Surrogate-model predictions

F-43m AlP(110) on P213 ZrOS(110); ML-r2SCAN+rVV10; separation work: 1.63 J m-2
trigonal Sm₂O₂Se(01-11)/hexagonal PbI₂(0001) [4H polytype] interface; ML-r2SCAN+rVV10; separation work: 0.15 J m-2
cubic Al(110)/cubic LaTe(100) interface; ML-r2SCAN+rVV10; separation work: 1.06 J m-2
tetragonal Ti₅Te₄(110)/orthorhombic Ag₃Sn(021) interface; ML-r2SCAN+rVV10; separation work: 0.77 J m-2
cubic Ta(110)/cubic NbN(100) interface; ML-r2SCAN+rVV10; separation work: 3.33 J m-2
rhombohedral SnSb₂Te₄(0001)/tetragonal Cu₂ZnGeS₄(001) interface; ML-r2SCAN+rVV10; separation work: 0.44 J m-2
P63/mmc Mg(0001) on Pnma CuSbS2(001); ML-r2SCAN+rVV10 (remark: this method failed a lab check: work of separation); separation work: 1.12 J m-2
Pm-3m AuZn(110) on Fm-3m Co2MnGa(110); ML-r2SCAN+rVV10; separation work: 3.1 J m-2
orthorhombic NiSb₂(010)/hexagonal TiSe(10-10) interface; ML-r2SCAN+rVV10; separation work: 0.68 J m-2
tetragonal CoGa₃(001)/trigonal MgCl₂(0001) interface; ML-r2SCAN+rVV10 (remark: this method failed a lab check: work of separation); separation work: 0.25 J m-2
orthorhombic HfGe₂(021)/orthorhombic SrNbO₃(100) interface; ML-r2SCAN+rVV10; separation work: 1.99 J m-2
Fm-3m Ag(111) on I-42d AgInSe2(110); ML-r2SCAN+rVV10 (remark: this method failed a lab check: work of separation); separation work: 0.94 J m-2
monoclinic Pt₃Si(11-1)/rhombohedral NiS(10-11) interface; ML-r2SCAN+rVV10; separation work: 2.43 J m-2
cubic LaCd(100)/cubic BaTe(100) interface; ML-r2SCAN+rVV10 (remark: this method failed a lab check: work of separation); separation work: 0.77 J m-2
hexagonal AlB₂(0001)/monoclinic Ir₄Si₅(001) interface; ML-r2SCAN+rVV10; separation work: 3.24 J m-2
Fm-3m Ca(100) on I4/mmm Y2BiO2(103); ML-r2SCAN+rVV10; separation work: 1.4 J m-2